amorphous Ge19Si3Se78
functional: ML-r²SCAN+D3
remark: a learned potential made the glass
formation energy per atom (ΔEf): -0.12 eV atom⁻¹

amorphous Sc58Si42 oxynitride with 11% N
functional: ML-r²SCAN
remark: a learned potential made the glass
formation energy per atom (ΔEf): -3.11 eV atom⁻¹

a-Si0.5Sc0.3Mg0.2O1.65
functional: ML-r²SCAN
remark: a learned potential made the glass
formation energy per atom (ΔEf): -3.14 eV atom⁻¹

amorphous Ge31Sb69
functional: ML-r²SCAN+D3
remark: a learned potential made the glass
formation energy per atom (ΔEf): 0.01 eV atom⁻¹

a-Si0.59Al0.29Mg0.12O1.735
functional: ML-r²SCAN
remark: a learned potential made the glass
formation energy per atom (ΔEf): -2.96 eV atom⁻¹

a-Al0.43Y0.38Si0.19O1.595
functional: ML-r²SCAN
remark: a learned potential made the glass
formation energy per atom (ΔEf): -3.36 eV atom⁻¹

amorphous Si76Sr24 oxide
functional: ML-r²SCAN
remark: a learned potential made the glass
formation energy per atom (ΔEf): -3.02 eV atom⁻¹

amorphous Ge28As24S48
functional: ML-r²SCAN+D3
remark: a learned potential made the glass
formation energy per atom (ΔEf): -0.14 eV atom⁻¹

a-Si0.63La0.37O1.815
functional: ML-r²SCAN
remark: a learned potential made the glass
formation energy per atom (ΔEf): -3.24 eV atom⁻¹

a-As14Ge20Se66
functional: ML-r²SCAN+D3
remark: a learned potential made the glass
formation energy per atom (ΔEf): -0.12 eV atom⁻¹

a-As15Ge14Se71
functional: ML-r²SCAN+D3
remark: a learned potential made the glass
formation energy per atom (ΔEf): -0.07 eV atom⁻¹

a-Ge34Se52Si14
functional: ML-r²SCAN+D3
remark: a learned potential made the glass
formation energy per atom (ΔEf): -0.18 eV atom⁻¹

a-Sb6Si24Te70
functional: ML-r²SCAN+D3
remark: a learned potential made the glass
formation energy per atom (ΔEf): 0.02 eV atom⁻¹

a-Ge48Te52
functional: ML-r²SCAN+D3
remark: a learned potential made the glass
formation energy per atom (ΔEf): 0.05 eV atom⁻¹

amorphous Sb92Al8 oxynitride with 33% N
functional: ML-r²SCAN
remark: a learned potential made the glass
formation energy per atom (ΔEf): -1.24 eV atom⁻¹

a-Si0.69Ta0.31O2.155
functional: ML-r²SCAN
remark: a learned potential made the glass
formation energy per atom (ΔEf): -2.93 eV atom⁻¹

amorphous Se14Ga43S43
functional: ML-r²SCAN+D3
remark: a learned potential made the glass
formation energy per atom (ΔEf): -0.71 eV atom⁻¹

a-Ta0.4Te0.32La0.28OxNy (N/(N+O) = 0.39)
functional: ML-r²SCAN
remark: a learned potential made the glass
formation energy per atom (ΔEf): -2.02 eV atom⁻¹

a-Ge30Se37Si11Te22
functional: ML-r²SCAN+D3
remark: a learned potential made the glass
formation energy per atom (ΔEf): -0.12 eV atom⁻¹

a-Si0.92Sr0.08OxNy (N/(N+O) = 0.18)
functional: ML-r²SCAN
remark: a learned potential made the glass
formation energy per atom (ΔEf): -2.55 eV atom⁻¹

a-Al0.7Si0.22Ti0.08O1.65
functional: ML-r²SCAN
remark: a learned potential made the glass
formation energy per atom (ΔEf): -3.07 eV atom⁻¹

a-Ta0.49Al0.35La0.16OxNy (N/(N+O) = 0.4)
functional: ML-r²SCAN
remark: a learned potential made the glass
formation energy per atom (ΔEf): -2.31 eV atom⁻¹

a-Ta0.46Si0.4Al0.14OxNy (N/(N+O) = 0.4)
functional: ML-r²SCAN
remark: a learned potential made the glass
formation energy per atom (ΔEf): -2.10 eV atom⁻¹

amorphous As75Sc25 oxynitride with 14% N
functional: ML-r²SCAN
remark: a learned potential made the glass
formation energy per atom (ΔEf): -2.05 eV atom⁻¹